A fitted model's guesses for known or invented materials

The (201) surface plane of InZn$_{2}$Sc$_{2}$ (P4/mbm) was studied in ML-r2SCAN meta-GGA, where its vacuum work function equals 3.94 eV.

AlB2-type YSi$_{2}$(10$\bar{1}$0)/HfS$_{2}$(0001) was studied in ML-r2SCAN+rVV10 with HSE06 band edges (remark: this method failed a lab check), where its n-type Schottky barrier equals 0.20 eV.

Within ML-r2SCAN+D3, amorphous Ga22Ge12Sb66 (remark: a learned potential made the glass) is found to have an energy of formation (E$_{form}$) of -0.12 eV/atom.

Ti$_{2}$Si$_{18}$CSe$_{9}$O$_{6}$ (C2/m) was studied in ML-HSE06 hybrid DFT, where its estimated band gap E$_{g}$ equals 1.07 eV.

Within ML-r2SCAN meta-GGA, GaZn$_{5}$Ag$_{6}$ (Cmmm) is found to have an elastic shear modulus of 25.6 GPa.

AlGaCaS$_{4}$ (Cmcm) was studied in ML-r2SCAN meta-GGA, where its hole mass equals 1.20 m_0.

ScRh$_{3}$(110) grown on RbDyS$_{2}$(10$\bar{1}$4) was studied in ML-r2SCAN+rVV10 (remark: this method failed a lab check), where its work of separation equals 1.74 J/m2.

Within ML-r2SCAN+rVV10, the (11-20) surface of ScB3S6 (P-6c2) is found to have an E$_{vac}$ − E$_{VBM}$ of 6.23 eV.

Within ML-DD-r2SCANH with spin-orbit coupling, TlLiTe (P4/nmm) is found to have an estimated band gap E$_{g}$ of 1.32 eV.

Within ML-r2SCAN+rVV10 with HSE06 band edges, Sb on the Li site (SbLi) in SrLi$_{4}$Sb$_{2}$ (R$\bar{3}$m) (remark: further charges may be stable) is found to have a (0/−1) level relative to the valence band maximum of 0.96 eV.

Ba3Y2UAs4P2 (P3m1) (at 300 K) was studied in ML-r2SCAN+rVV10, where its isotopically pure κ$_{ph}$ equals 4.9 W/(m K).

Li in an interstitial position (Li$_\text{i}$) in BaB$_{2}$Se$_{4}$ (Cccm) was studied in ML-HSE06 hybrid DFT (remark: further charges may be stable), where its (+1/0) level relative to the valence band maximum equals 2.46 eV.